About these data: all values are estimated by a machine-learned model of the named method and are neither calculated nor measured. Some random noise has been added.

What does ML-predicted HSE06 give for the Eb for neutral defects (positive means attraction) of Ba on Ge's site next to interstitial Nb in zinc-blende SiGe (F-43m, an ordered alloy)? about 2.4 eV.
System: the Re-Mn pair (ReSi–MnSi) in elemental silicon; functional: ML-predicted HSE06; complex binding energy (neutral pair from neutral constituents, positive = bound): 1.8 eV.
Note on a substitutional tungsten dopant next to sulfur at an interstitial site in Ge: pair binding energy (positive if bound) for neutral defects with ML-predicted HSE06 is 1.54 eV.
Modelling interstitial Mn trapped by a vacancy whose nearest neighbours include one S in diamond-cubic Ge (Fd-3m) (remark: all defects neutral) with ML-predicted HSE06, one finds that the interstitial trapping energy is 3.7 eV.
This section concerns the selenium–sulfur complex (Se_Si–S_Ge) in zincblende SiGe (F-43m, an ordered alloy), whose pairing energy for neutral pair from neutral constituents (isolated defects minus complex) in ML-predicted HSE06 is about 2.1 eV.
The predicted binding energy (positive if they attract) (between neutral defects) for an Al–N defect pair ($\mathrm{Al_{Si}}$–$\mathrm{N_{Si}}$) in Si, using ML-predicted HSE06, is 2.4 eV.
For the total binding energy of a cluster of one Ga and two Se substituted next to a vacancy in diamond cubic Si (Fd-3m, no. 227) (remark: all defects neutral), ML-predicted HSE06 yields about 6.9 eV.
In this work, the attachment energy (one extra neutral interstitial joining a neutral cluster, positive if bound) for Ti at an interstitial site bound to the vacancy-dopant cluster C4V in Si (elemental silicon) at the ML-predicted HSE06 level is about 3.9 eV.
